formula	space group	method	remark	result
Ca2S3Sr	Immm	ML-r²SCAN+rVV10	-	bulk modulus B_0 59 GPa
a-Si–Al–O–N (24.7 at.% Si, 15.1 at.% Al, 36.7 at.% O and 23.5 at.% N)	-	ML-r²SCAN	a learned potential made the glass	ε(0) 7.3
FeS2	Pbca	ML-r²SCAN	-	predicted electronic band gap 1.1 eV
rock-salt HoAs(100)/tetragonal InGaAs2(100) [zincblende (110)] stack	-	ML-r²SCAN+rVV10	this method failed a lab check	work of separation 0.8 J m-2
amorphous Si69B18Al13 oxynitride with 41% N	-	ML-r²SCAN with HSE06's shift	a learned potential made the glass; this method failed a lab check	predicted Tauc gap 5.3 eV
Sb(01-12)/1L-Bi2Se3	-	ML-r²SCAN+rVV10 with HSE06 band edges	this method failed a lab check	Φ_Bn -0.7 eV
F6KRuZn	I-4m2	ML-r²SCAN	-	hole effective mass 21 m0
RbLiZn2Te3	P-3m1	ML-r²SCAN+rVV10	-	hole effective mass 0.7 m0